{"compound": "CsCl-type NdCd(110)/cubic LiBr(100) contact", "method": "ML-r2SCAN+rVV10 with HSE06 band edges", "remark": "this method failed a lab check; 4f levels left out", "barrier height Φ_Bn [eV]": 1.94}
{"compound": "β′-NbRu(111)/sodalite-type Ca₄Al₆O₁₃(100) contact", "method": "ML-r2SCAN+rVV10 with HSE06 band edges", "remark": "this method failed a lab check", "barrier height Φ_Bn [eV]": 1.01}
{"compound": "B2 TbMg(100)/orthorhombic BaAu₂P₄(011) contact", "method": "ML-r2SCAN+rVV10 with HSE06 band edges", "remark": "this method failed a lab check; 4f levels left out", "barrier height Φ_Bn [eV]": 0.23}
{"compound": "orthorhombic YGe(010)/cubic PbS(100) contact", "method": "ML-r2SCAN+rVV10 with HSE06 band edges", "remark": "this method failed a lab check", "barrier height Φ_Bn [eV]": -0.39}
{"compound": "tetragonal NbAs(001)/cubic CdTe(100) contact", "method": "ML-r2SCAN+rVV10 with HSE06 band edges", "remark": "this method failed a lab check", "barrier height Φ_Bn [eV]": 0.39}
{"compound": "L10 MnPt(001)/tetragonal InGaAs₂(100) [zincblende (110)] contact", "method": "ML-r2SCAN+rVV10 with HSE06 band edges", "remark": "this method failed a lab check", "barrier height Φ_Bn [eV]": -0.08}
{"compound": "tetragonal Sn(101)/monoclinic InGa₃N₄(010) [wurtzite (11-20)] contact", "method": "ML-r2SCAN+rVV10 with HSE06 band edges", "remark": "this method failed a lab check", "barrier height Φ_Bn [eV]": 0.33}
{"compound": "tetragonal Fe₂B(101)/rhombohedral SrCN₂(112̄0) contact", "method": "ML-r2SCAN+rVV10 with HSE06 band edges", "remark": "this method failed a lab check", "barrier height Φ_Bn [eV]": 1.82}
{"compound": "I4/mcm CoSn2(110) on R-3m RbNdO2(0001)", "method": "ML-r2SCAN+rVV10 with HSE06 band edges", "remark": "this method failed a lab check; 4f levels left out", "barrier height Φ_Bn [eV]": 4.13}
{"compound": "tetragonal MoSi₂(101)/orthorhombic SrCaSn(101) contact, lattice match 2", "method": "ML-r2SCAN+rVV10 with HSE06 band edges", "remark": "this method failed a lab check", "barrier height Φ_Bn [eV]": 0.24}
{"compound": "monoclinic TaSb₂(001)/rhombohedral BaGeF₆(112̄0) contact", "method": "ML-r2SCAN+rVV10 with HSE06 band edges", "remark": "this method failed a lab check", "barrier height Φ_Bn [eV]": 1.36}
{"compound": "Fm-3m ScSe(100) on P4/ncc Sr3SiO5(101)", "method": "ML-r2SCAN+rVV10 with HSE06 band edges", "remark": "this method failed a lab check", "barrier height Φ_Bn [eV]": 1.46}
{"compound": "P4/mmm NbRu(101) on P21/c Ba2Bi2O5(100)", "method": "ML-r2SCAN+rVV10 with HSE06 band edges", "remark": "this method failed a lab check", "barrier height Φ_Bn [eV]": 0.62}
{"compound": "monoclinic CuAl(001)/hexagonal MoSe₂(0001) contact", "method": "ML-r2SCAN+rVV10 with HSE06 band edges", "remark": "this method failed a lab check", "barrier height Φ_Bn [eV]": 0.48}
{"compound": "cubic ZrB₁₂(100)/monoclinic Al₂O₃(100) contact", "method": "ML-r2SCAN+rVV10 with HSE06 band edges", "remark": "this method failed a lab check", "barrier height Φ_Bn [eV]": 2.15}
{"compound": "hexagonal NdGa₂(101̄2)/ε-GaSe(0001) contact", "method": "ML-r2SCAN+rVV10 with HSE06 band edges", "remark": "this method failed a lab check; 4f levels left out", "barrier height Φ_Bn [eV]": 0.49}